Q: What does ML-r2SCAN+rVV10 give for BL HfI2 (remark: this method failed a lab check)?
A: The work of separation is 0.257 J/m².

Task: estimate the ML-r2SCAN+rVV10 result for Ba2SO4 (space group Cc).
Answer: hole mass 4.4 m_e

Q: What does an ML model of the study of adsorption in HSE06 (starting from r2SCAN's structures) give for the (3 1 1) surface of AlCo3S8Zn2 (space group P-43m, No. 215)?
A: The adsorption energy of N by HSE06 is 1.39 eV.

Q: What does ML-r2SCAN give for Fe5Si3/Si(100), with P segregation?
A: The interface energy is 1.66 J/m².